Neither calculated nor measured, every value below is a machine-learned model's estimate of what the named method would find. Some random noise has been added.

In this work, the segregation energy (best interface site versus semiconductor bulk, negative values favour pile-up) for an interstitial Cr atom located at the Si(111)/La₄Rh₃ (relaxed from COD 1541074) boundary (remark: an idealized interface) at the surrogate r²SCAN level is -1.73 eV.
Density functional theory with surrogate r²SCAN puts the interfacial segregation energy (energy at the preferred interface site, taking the semiconductor interior as zero) for S occupying one Ge site in the interfacial region of Pt (fcc)/Ge(110) (remark: an idealized interface) at -2.16 eV.
The table lists the surrogate r²SCAN interface segregation energy (lowest-energy interface site minus semiconductor bulk site) for the Na_i defect at the GdSi/Ge(001) interface (remark: an idealized interface) as -1.9 eV.
Here the segregation energy (energy change on moving the dopant from inside the semiconductor to its most stable interface site) for Y₃Ge₅ on Si(111) with one Sn atom in place of a host Si atom at the interface (remark: an idealized interface) is given by surrogate r²SCAN as -0.22 eV.
For an interface between NiSi₂ and Ge(111) containing Si at a site normally held by Ge (remark: an idealized interface), the best-site segregation energy (interface minus semiconductor interior) at the surrogate r²SCAN level of theory is 0.0 eV.
Applied to substitutional In where a-Mg₀.₈Al₀.₂O₁.₁ meets Si(001) (remark: an idealized interface; a learned potential made the glass), surrogate r²SCAN gives the segregation energy (final minus initial energy as the dopant leaves the semiconductor interior for the best interface site) as -0.22 eV.
For the N_Ge substitutional defect where Ta₂C meets Ge(111) (remark: an idealized interface), we find the surrogate r²SCAN interface segregation energy (referenced to the dopant inside the semiconductor, negative if the best interface site attracts it) to be -2.9 eV.
For an interface between YSi and SiGe(001) containing the Bi-on-Si substitution (remark: an idealized interface), the surrogate r²SCAN interface segregation energy (lowest-energy interface site minus semiconductor bulk site) is -0.6 eV.
In this work, the solute segregation energy (energy with the dopant at its preferred interface site less that with it in the semiconductor) for the Cr interstitial at the Ge(111) face beneath a layer of MoAl₅ (remark: an idealized interface) at the surrogate r²SCAN level is -3.22 eV.
With surrogate r²SCAN, the segregation energy for interstitial Fe at the boundary between Ge(110) and a film of NbIr₃ (relaxed from COD 1538111) (remark: an idealized interface) is -2.2 eV.
For a system consisting of Se on a host lattice site at the junction of TaSi₂ and Ge(111) (remark: an idealized interface), the surrogate r²SCAN segregation energy (best interface site versus semiconductor bulk, negative values favour pile-up) is about -2.13 eV.
Checked the surrogate r²SCAN energy of segregation (dopant at the optimal interface site minus dopant in the semiconductor) for an interstitial C atom located at the Si(001)/Sb boundary (remark: an idealized interface) and got about -1.0 eV.
System: an interface between YPt₂ and Si(001) containing one Au atom in an interstitial position (remark: an idealized interface); functional: surrogate r²SCAN; solute segregation energy (energy with the dopant at its preferred interface site less that with it in the semiconductor): -2.4 eV.
What does surrogate r²SCAN give for the interfacial segregation energy (energy at the preferred interface site, taking the semiconductor interior as zero) of one Ag atom in an interstitial position at the buried interface of Er-covered Si(110) (remark: an idealized interface)? about -2.6 eV.
